Estimated by a model fitted to DFT

Crystal, Space group, System, Functional, Result
3C-carborundum, F-43m, Bi_Si–N_i pair, ML-HSE06 hybrid DFT, complex binding energy for neutral defects (isolated defects minus complex) 1.11 eV
alpha-quartz silicon(IV) oxide, P3221, F_i–K_i pair, ML-estimated HSE06 hybrid DFT, complex binding energy for (F_i-K_i) (q = 0) from F_i (q = -1) + K_i (q = +1) (isolated defects minus complex) 1.52 eV
beta-gallium sesquioxide, -, Ca_Ga–V_Ga pair, ML-predicted HSE06 hybrid DFT, complex binding energy for (Ca_Ga-V_Ga) (q = +2) from Ca_Ga (q = +1) + V_Ga (q = +1) (isolated defects minus complex) 1.71 eV
cubic aluminium arsenide, -, Mg_Al–S_As pair, ML-estimated HSE06 hybrid DFT, complex binding energy for (Mg_Al-S_As) (q = 0) from Mg_Al (q = -1) + S_As (q = +1) (isolated defects minus complex) 0.86 eV
m-zirconium(IV) oxide, -, H_i–Mn_i pair, ML-predicted HSE06 hybrid DFT, complex binding energy for (H_i-Mn_i) (q = +4) from H_i (q = +1) + Mn_i (q = +3) (isolated defects minus complex) -0.26 eV
wurtzite gallium mononitride, P63mc, F_N–Sn_Ga pair, ML-estimated HSE06 hybrid DFT, complex binding energy for (F_N-Sn_Ga) (q = +1) from F_N (q = 0) + Sn_Ga (q = +1) (isolated defects minus complex) 1.11 eV
monoclinic HfO2, P21/c, Be on Hf's site next to La on Hf's site, estimated HSE06 hybrid DFT, complex binding energy for neutral defects (isolated defects minus complex) 1.95 eV
diamond cubic elemental silicon, Fd-3m, complex formed by a substitutional Ca impurity and interstitial vanadium, ML-HSE06 hybrid DFT, complex binding energy for (Ca_Si-vanadium_i) (q = +2) from Ca_Si (q = 0) + vanadium_i (q = +2) (isolated defects minus complex) 1.34 eV
hexagonal boron nitride, -, complex formed by a B vacancy and interstitial vanadium, ML-estimated HSE06 hybrid DFT, complex binding energy for (V_B-vanadium_i) (q = -2) from V_B (q = -2) + vanadium_i (q = 0) (isolated defects minus complex) 5.75 eV
wurtzite zinc monoxide, -, F_O–Ti_Zn pair, estimated HSE06 hybrid DFT, complex binding energy for EF = Ev + Eg/2 (isolated defects minus complex) -1.22 eV
alpha-aluminum(III) oxide, R-3c, Be_i–O_i pair, ML-predicted HSE06 hybrid DFT, complex binding energy for neutral defects (isolated defects minus complex) 6.22 eV
rutile (titanium(IV) oxide), -, V_Ti–Li_i pair, surrogate HSE06 hybrid DFT, complex binding energy for (V_Ti-Li_i) (q = +1) from V_Ti (q = 0) + Li_i (q = +1) (isolated defects minus complex) 0.65 eV
indium gallium zinc oxide (InGaZnO4), P2/m, "Si_In–Sn_In pair, chemically ordered alloy", ML-predicted HSE06 hybrid DFT, complex binding energy for (Si_In-Sn_In) (q = +2) from Si_In (q = +1) + Sn_In (q = +1) (isolated defects minus complex) -0.28 eV
cubic gallium monoarsenide, -, Mo_Ga–Se_As pair, ML-estimated HSE06 hybrid DFT, complex binding energy for (Mo_Ga-Se_As) (q = +1) from Mo_Ga (q = 0) + Se_As (q = +1) (isolated defects minus complex) 0.27 eV
α-quartz germanium(IV) oxide, P3121, Nb_Ge–H_i pair, ML-HSE06 hybrid DFT, "complex binding energy for n-type limit, EF = Ec (isolated defects minus complex) 1.16 eV"
β-trisilicon tetranitride, P63/m, Fe_i–O_i pair, ML-predicted HSE06 hybrid DFT, complex binding energy for neutral defects (isolated defects minus complex) 2.75 eV
hafnon (hafnium(IV) silicate), -, K_Si–V_O pair, ML-predicted HSE06 hybrid DFT, complex binding energy for EF = Ev + Eg/2 (isolated defects minus complex) 5.15 eV
tetragonal strontium titanium trioxide, -, Li_Ti–S_O pair, ML-estimated HSE06 hybrid DFT, complex binding energy for (Li_Ti-S_O) (q = -3) from Li_Ti (q = -3) + S_O (q = 0) (isolated defects minus complex) 0.27 eV
A-lanthanum sesquioxide, -, Na_La–H_i pair, ML-estimated HSE06 hybrid DFT, complex binding energy for (Na_La-H_i) (q = -3) from Na_La (q = -2) + H_i (q = -1) (isolated defects minus complex) -0.09 eV
carbon (C), Fd-3m, C_i–F_i pair, ML-HSE06 hybrid DFT, complex binding energy for (C_i-F_i) (q = +1) from C_i (q = +1) + F_i (q = -1) + h⁺ (isolated defects minus complex) 3.06 eV
zinc-blende SiGe, -, "Cu_i–O_i pair, chemically ordered alloy", ML-estimated HSE06 hybrid DFT, complex binding energy for (Cu_i-O_i) (q = +1) from Cu_i (q = +1) + O_i (q = 0) (isolated defects minus complex) 0.33 eV